Estimated by a model fitted to DFT

estimated HSE06 gives Ni at an interstitial site and the C_O substitutional defect side by side in β-Ga2O3 (remark: shallow levels aren't counted) a transition level for +4/+2 relative to the VBM of 1.58 eV.